Estimated by a model fitted to DFT

Cmcm HfGe2(010) on I4/mcm BaTe2(101) by ML-r2SCAN+rVV10 (remark: this method failed a lab check: work of separation) -> work of separation 1.2 J/m²
cubic CuAu3 (110)/cubic LaS (100) stack by ML-r2SCAN+rVV10 -> work of separation 2 J/m²
cubic Fe3O4 (110)/orthorhombic MgB7 (010) stack by ML-r2SCAN+rVV10 (remark: this method failed a lab check: work of separation) -> work of separation 2.4 J/m²
cubic NbRh3 (110)/cubic ZnS (110) stack by ML-r2SCAN+rVV10 (remark: this method failed a lab check: work of separation) -> work of separation 2.6 J/m²
hexagonal ZrTe (10-11)/cubic YAg (100) stack by ML-r2SCAN+rVV10 -> work of separation 2.3 J/m²
P4/nmm CuMnAs(001) on I4mm Pb2ZrTiO6(110) [perovskite (100)] by ML-r2SCAN+rVV10 (remark: this method failed a lab check: work of separation) -> work of separation 1.5 J/m²
cubic K2O (111)/rhombohedral RbTmS2 (10-11) stack by ML-r2SCAN+rVV10 -> work of separation 0.4 J/m²
film of Sr (001) on SrO (110) (rock salt structure) by ML-r2SCAN+rVV10 (remark: this method failed a lab check: a work of adhesion's change between two substrates) -> work of separation 1.1 J/m²
rhombohedral B13C2 (0001)/orthorhombic OsP2 (010) stack by ML-r2SCAN+rVV10 (remark: this method failed a lab check: work of separation) -> work of separation 4.5 J/m²
trigonal ZrSe2 (0001)/trigonal Ba5Ta4O15 (0001) stack by ML-r2SCAN+rVV10 -> work of separation 0.4 J/m²
P42/mnm IrO2(101) on Cmcm BaPdS2(010) by ML-r2SCAN+rVV10 (remark: this method failed a lab check: work of separation) -> work of separation 1 J/m²
film of Al (111) on Ta3N5 (110) (pseudobrookite structure) by ML-r2SCAN+rVV10 (remark: this method failed its lab check) -> work of separation 1.3 J/m²